ML estimates for materials that may not exist (not first-principles results).

Within ML-r²SCAN, Tl solute in Ni at 800 K is found to have a ΔG_seg (bulk → GB) of -0.96 eV.

Within ML-r2SCAN+U, a neutral calcium vacancy in CaMn3Co4O12 (Im-3, no. 204) (Ca-rich conditions) is found to have a formation energy of 8.72 eV.

Hf2Au on top of AlP (110) was studied in ML-r²SCAN, where its interfacial energy per unit area (γ_int) equals 0.59 J m⁻².

Within ML-r²SCAN, Sc2IrCu (P21/m, no. 11) is found to have a bulk resistivity at room temperature of 28.5 μΩ·cm.

Within ML-HSE, Rb4Ti3Se14 (C2/c) is found to have a predicted band gap of 1.79 eV.

Within ML-r2SCAN+rVV10, the monolayer WSe2/IrO2 (110) interface is found to have an unrelaxed interfacial cleavage energy of 0.52 J m⁻².

Within ML-r2SCAN+rVV10 with HSE06 band edges, Bi (0001)/BiOCl (001) is found to have a Schottky barrier Φn of -0.03 eV.

melt-quenched amorphous TiO2–SiO2–Ta2O5 (61.7 mol% TiO2, 31.9 mol% SiO2, 6.4 mol% Ta2O5) was studied in an ML model of a learned potential, where its mass per unit volume equals 3.90 g/cm3.